Values estimated by a neural network for materials that may not exist.

Calculations on CrCoBAl [R3m] with ML-r2SCAN (remark: probably metallic, and in good metals electrons carry most of the heat) yield a κL,min of 2.04 W/m-K.
With ML-r2SCAN, we obtain for Ca12HfZn2Ga [C2/m] (remark: probably metallic, and in good metals electrons carry most of the heat) a κL,min of 0.462 W/m-K.